Surrogate-model predictions

According to ML-HSE06, a defect pair of rhenium at the hafnium position and boron at the hafnium position in polar orthorhombic HfO2 (space group Pca21) (remark: shallow levels aren't counted) has a (0/-) thermodynamic transition level above the valence band edge of 4.17 eV.